Values estimated by a neural network for real and hypothetical materials (not first-principles results).

crystal; space group; system; method; remark; result
Ag1 Ca1 La1 Se2 Te1; Cmcm; -; ML-r2SCAN+rVV10; -; CBM effective mass 1.0 m_0
HfB2/AlN(000-1) metal-semiconductor junction; -; -; ML-r2SCAN; -; energy per unit interface area 2.2 J m-2
Cd1 Hg2 S4 Zn1; I-42m; Er atom occupying a Hg lattice site, at the chemical potential limit most favorable to the defect; ML-r2SCAN with HSE06 band edges; further charges may be stable; formation energy with the Fermi level at midgap 0.6 eV
cubic Al(100)/monoclinic TaON(11-1) interface; -; -; ML-r2SCAN+rVV10 with HSE06 band edges; this method failed a lab check; electron Schottky barrier 0.3 eV
Ni16 O48 Ta1 Ti15; I4mm; -; ML-r2SCAN; -; shear modulus of elasticity 84 GPa
YNa(SO4)2; P-1; -; ML-r2SCAN; -; CBM effective mass 5 m_0
O3 Pt1 Zn1(02-21); R-3; from the bulk band edges; ML-r2SCAN; -; valence band maximum below the vacuum level 6.8 eV
N5 Th4; Pbam; neutral Th vacancy, in the thorium-rich limit; ML-r2SCAN; -; E_form 4.1 eV
AlGaSb (Al content 62.5%)/In0.875Al0.125As0.5625Sb0.4375 interface, strained to In0.25Al0.75Sb (001); -; -; ML-HSE06 + SOC; this method failed a lab check; conduction band discontinuity ΔEc (positive if higher in the second layer) -1.0 eV
RhO2/H-terminated diamond(110) metal-semiconductor junction; -; -; ML-r2SCAN with HSE06 band edges; this method failed a lab check; electron Schottky barrier 4.9 eV
magnesium nitride; Pmma; -; ML-r2SCAN; -; estimated Eg 1.8 eV
K1 Si2 Zn2; I4/mmm; Si_Zn–Zn_Si double antisite, charge: 0; ML-r2SCAN; -; energy cost of swapping two nearby atoms 0.4 eV
Cd1 Ir2 Mg1 O6; R3; -; ML-r2SCAN; -; estimated Eg 0.0 eV
Zr(0001) on B-ended MoB2(0001) (rhombohedral MoB2 structure); -; -; ML-r2SCAN+rVV10; this method failed a lab check; work of separation 5.7 J m-2
Ge1 N2 Sc4 Se1; P-6m2; -; ML-r2SCAN; -; plasma energy ħω_p 3.7 eV
Cd2 O4 Ti1(001); I4/mmm; from the bulk band edges; ML-HSE06; -; valence band maximum below the vacuum level 6.1 eV
a-ZrO2/Zr3Ba interface; -; -; ML-r2SCAN; a learned potential made the glass; W_sep (unrelaxed) 2.8 J m-2
F1 In1 Na2 S2; P-3m1; -; ML-r2SCAN+rVV10; -; shear modulus of elasticity 31 GPa
Ge3 Ti2 Y2(001); C2/m; -; ML-r2SCAN; -; vacuum work function 3.5 eV
cubic TmN(100) grown on rhombohedral AgScO2(01-12); -; -; ML-r2SCAN+rVV10; this method failed a lab check; work of separation 1.1 J m-2
1L-InSe in contact with Bi(0001); -; -; ML-r2SCAN+rVV10 with HSE06 band edges; this method failed a lab check; electron Schottky barrier 0.3 eV
N4 O3 Y6; Ibca; -; ML-r2SCAN+rVV10; -; formation enthalpy -2.7 eV atom⁻¹
Al1 Co2 Zr2; P4/mbm; -; ML-r2SCAN; -; plasma energy ħω_p 2.8 eV
Al1 In2 O42 Ta15; I41/amd; -; ML-r2SCAN; -; incompressibility 224 GPa